# Output of a DFT surrogate (not simulated directly)

Compound; Space group; Case; Method; Result
rhombohedral YEu(11-20) surface; R3m, no. 160; -; an ML model of the study of adsorption in HSE06+D4 (starting from r2SCAN's structures); ΔE_F* (HSE06+D4) -3.28 eV
monoclinic Al2CaO4(10-1) surface; P2_1, no. 4; -; an ML model of the study of adsorption in HSE06 (starting from r2SCAN's structures); ΔE_ads(OH) at the HSE06 level 1.02 eV
monoclinic Ru2V8Mn2U(110) surface; Cm, no. 8; -; an ML model of the study of adsorption in HSE06+D4 (starting from r2SCAN's structures); ΔE_H* (HSE06+D4) -1.15 eV
hexagonal BeSi2(11-21) surface; P6_222, no. 180; -; an ML model of the study of adsorption in HSE06+D4 (starting from r2SCAN's structures); ΔE_S* (HSE06+D4) -1.65 eV
triclinic Cu7KS4(001) surface; P1, no. 1; -; an ML model of the study of adsorption in HSE06+D4 (starting from r2SCAN's structures); ΔE_H* (HSE06+D4) 0.83 eV
rhombohedral Ga2Te3(0001) surface; R-3m, no. 166; -; ML-RPBE; RPBE ΔE_ads(*H) 0.48 eV
cubic Gd2Zr3O(110) surface; P4_132, no. 213; -; ML-r2SCAN; E_ads(H) from r2SCAN -1.17 eV
tetragonal Si11Pd21(111) surface; P4/mmm, no. 123; -; an ML model of the study of adsorption in HSE06+D4 (starting from r2SCAN's structures); H2O adsorption energy (HSE06+D4) -0.77 eV
Sr2In12Sn4Bi3Rh15; P4mm; (111) surface; ML-RPBE; DFT-RPBE OOH adsorption energy 2.98 eV
tetragonal AgTiZrHf(112) surface; P4mm, no. 99; -; an ML model of the study of adsorption in HSE06 (starting from r2SCAN's structures); adsorption energy E_ads of O at the HSE06 level -3.31 eV
TiC; Fm-3m; (100) surface; ML-BEEF-vdW, on RPBE's structures; E_ads(H) from BEEF-vdW -0.41 eV
orthorhombic PtNi2Nb5Mg3Ca(100) surface; Pmm2, no. 25; -; ML-RPBE; RPBE ΔE_ads(*N) -1.72 eV
Ti3Ge2N2; P-3m1; (0001) surface; ML-RPBE; RPBE ΔE_ads(*N) 0.45 eV
YCo4S4; Cm; (20-1) surface; ML-r2SCAN; DFT-r2SCAN CH3 adsorption energy 0.60 eV
ThCu4Zn; Pmm2; (001) surface; an ML model of the study of adsorption in HSE06+D4 (starting from r2SCAN's structures); ΔE_O* (HSE06+D4) -2.25 eV
double perovskite OsNd2LiO6(011) surface; -; -; ML-RPBE; RPBE ΔE_ads(*N) 1.87 eV